Neural-network predictions for materials that may not exist (not first-principles results):

Task: estimate the ML-r2SCAN result for Ti₆WAl₅ in #65.
Answer: mean sound speed 3.72 km s⁻¹

Q: What does ML-r2SCAN give for SrPd₂As₂(001) surface in #139?
A: The directionally averaged tensile surface stress is 1.02 N/m.